Estimates for ideal, clean interfaces

Formula  Theory  Remark  Ideal work of separation [J/m^2]
interface between Cd(0001) and YAlO₃(100)  surrogate r2SCAN+rVV10  this method failed a lab check: a work of adhesion's change between two substrates  0.69
P-421c Pd4Se(001) on R-3c LaAlO3(01-12)  surrogate r2SCAN+rVV10  this method failed a lab check: work of separation  1.84
Cu(001) on Ca-ended CaTiO3(010) (orthorhombic perovskite structure)  surrogate r2SCAN+rVV10  this method failed a lab check: a work of adhesion's change between two substrates  0.95
NiSi₂(110) [Fm3̄m]/LiC(101) [Immm] interface  surrogate r2SCAN+rVV10  this method failed a lab check: work of separation  0.37
YB₁₂(111) [Fm3̄m]/TlI(010) [Cmcm] interface  surrogate r2SCAN+rVV10  this method failed a lab check: work of separation  0.5
Pnma ZrPtGe(100) on Pm-3m Ni3Si(100)  surrogate r2SCAN+rVV10  -  4.41
Cu(001) on CaWO4(112) (scheelite structure)  surrogate r2SCAN+rVV10  this method failed a lab check: a work of adhesion's change between two substrates  0.78
Pm-3m RuAl(110) on C2/c VS4(11-1)  surrogate r2SCAN+rVV10  this method failed a lab check: work of separation  1.88
NiS(101̄1) [R3m]/Al(111) [Fm3̄m] interface  surrogate r2SCAN+rVV10  -  1.95
Cr₃Si(100) [Pm3̄n]/TiO₂(100) [P4₂/mnm] interface  surrogate r2SCAN+rVV10  this method failed a lab check: work of separation  2.02
Ca₃WO₆(001) [P2₁/c]/CuI(110) [F4̄3m] interface  surrogate r2SCAN+rVV10  -  0.44
interface between Ir(111) and MgF₂(110)  surrogate r2SCAN+rVV10  this method failed a lab check: a work of adhesion's change between two substrates  0.59
P4/nmm CaHI(001) on Pnma LaLuO3(001)  surrogate r2SCAN+rVV10  -  0.35
YNbO₄(010) [C2/c]/Zn₂PN₃(100) [Cmc2₁] interface  surrogate r2SCAN+rVV10  -  1.51
Cr₃C(010) [Pnma]/SrGa₄O₇(110) [C2/c] interface  surrogate r2SCAN+rVV10  this method failed a lab check: work of separation  2.66
MoN(101̄0) [P6₃mc]/Ti₃InN(100) [Pm3̄m] interface  surrogate r2SCAN+rVV10  -  4.3
Fm-3m LuS(100) on Fd-3m ZnGa2O4(100)  surrogate r2SCAN+rVV10  this method failed a lab check: work of separation  2.78
I4/mmm In(001) on I4/mmm Bi2O2Se(103)  surrogate r2SCAN+rVV10  this method failed a lab check: work of separation  0.67
I4/mmm In(001) on R-3m AgScO2(0001)  surrogate r2SCAN+rVV10  this method failed a lab check: work of separation  2.32
YGe(010) [Cmcm]/KErTe₂(0001) [R3̄m] interface  surrogate r2SCAN+rVV10  this method failed a lab check: work of separation  0.48
Pb(110) [Fm3̄m]/Ta₂Te₃(201̄) [C2/m] interface  surrogate r2SCAN+rVV10  -  0.57
Pm-3m TmTl(110) on I4/m Ti5Te4(110)  surrogate r2SCAN+rVV10  -  1.22
BeSe(110) [F4̄3m]/Ba₂ZnSb₂(110) [Ibam] interface  surrogate r2SCAN+rVV10  -  0.42
Ru₄Si₃(001) [Pnma]/LaSF(101) [P4/nmm] interface  surrogate r2SCAN+rVV10  this method failed a lab check: work of separation  1.4
Mo(110) [Im3̄m]/Ge(111) [Fd3̄m] interface  surrogate r2SCAN+rVV10  this method failed a lab check: work of separation  3.12
C(100) [Fd3̄m]/MgTe(112̄0) [P6₃mc] interface  surrogate r2SCAN+rVV10  -  2.36
MoO₂(010) [P2₁/c]/RhSi(100) [P2₁3] interface  surrogate r2SCAN+rVV10  -  1.05
Ho₂O₂Se(0001) [P3̄m1]/BP(110) [F4̄3m] interface  surrogate r2SCAN+rVV10  -  0.94
ZnTe(110) [F4̄3m]/ZnRh₂O₄(110) [Fd3̄m] interface  surrogate r2SCAN+rVV10  -  1.55
HfGe₂(021) [Cmcm]/WC(101̄0) [P6̄m2] interface  surrogate r2SCAN+rVV10  -  2.59
4H SiC(0001)B/K₃Sb(101̄0) [P6₃/mmc] interface  surrogate r2SCAN+rVV10  -  1.4
Co(110) [Fm3̄m]/Zr(101̄1) [P6₃/mmc] interface  surrogate r2SCAN+rVV10  -  4.51